These calculated values have been blurred a little, so none is exact

compound, case, theory, neutral-state association energy [eV]
monoclinic HfO2, Mg on Hf's site next to S on O's site, approximate HSE06, 3.7